Output of a DFT surrogate for real and hypothetical materials:

crystal & symmetry & case & method & remark & result \\
\hline
As3 Cs2 Sb3 Te1 & P$\bar{1}$, triclinic & - & ML-r2SCAN+rVV10 & - & predicted E$_g$ 1.16 eV \\
(001)-oriented Ga2 Hf6 La4 N5 surface & C2/m, monoclinic & - & ML-r²SCAN & - & γ$_{surf}$ 0.88 J m⁻² \\
C2 Fr1 O6 Sc1 & C2/c, monoclinic & - & ML-r²SCAN & - & electronic contribution to the dielectric constant 2.95 \\
Ni3Sn4 on AlGaN2(000-1) & - & - & ML-r²SCAN & - & interfacial energy 2.01 J m⁻² \\
GeTe & Pnma & Te on Ge's site & ML-DD-RSH-CAM & further charges may be stable & donor level (0/+) above E$_v$ 0.17 eV \\
(310)-oriented Be3 Mg1 Pt2 surface & C2/m, monoclinic & - & ML-r²SCAN & - & workfunction 4.43 eV \\
(101)-oriented Cs1 O4 Ru1 surface & I4$_1$/a, tetragonal & - & ML-r²SCAN & - & ionisation energy 4.67 eV \\
Y4Pd2O & P21/m & - & ML-r²SCAN & - & plasma frequency 2.16 eV \\
(10$\bar{1}$2)-oriented O9 Sr3 Ti2 Zr1 surface & P$\bar{3}$m1, trigonal & from the bulk band edges & ML-r²SCAN & - & ionisation energy 6.33 eV \\
amorphous Ge21As10Se69 & - & - & an ML model of a learned potential & - & dens. 3.96 g/cm3 \\
cubic ScPt(110) contact on rhombohedral RbLaO$_2$(10$\bar{1}$4) & - & - & ML-r2SCAN+rVV10 with HSE06 band edges & this method failed a lab check & Schottky barrier Φ$_n$ 0.92 eV \\
Sr2PuPbCl8 & P-1 & - & ML-HSE & - & predicted E$_g$ 2.13 eV \\